crystal; space group; case; functional; lattice contribution to thermal conductivity in the isotopically pure limit [W m⁻¹ K⁻¹]
Ba6CaSnB6O18; R-3; for T = 300 K; ML-r2SCAN meta-GGA; 1.8